{"formula": "rhombohedral NiBr2(0001) with a hexagonal CuScO2(11-22) overlayer", "xc": "ML-r2SCAN+rVV10", "remark": "this method failed a lab check", "work of interfacial separation [J m-2]": 0.45}
{"formula": "Pnma YScO3(001) on P-4m2 AlInP2(100) [zincblende (110)]", "xc": "ML-r2SCAN+rVV10", "remark": "this method failed a lab check", "work of interfacial separation [J m-2]": 1.98}
{"formula": "I-42d CuInS2(101) on Fm-3m Mg2Si(110)", "xc": "ML-r2SCAN+rVV10", "remark": "this method failed a lab check", "work of interfacial separation [J m-2]": 1.21}
{"formula": "half-Heusler NbFeSb(100) with a cubic SrSe(100) overlayer", "xc": "ML-r2SCAN+rVV10", "remark": "this method failed a lab check", "work of interfacial separation [J m-2]": 1.27}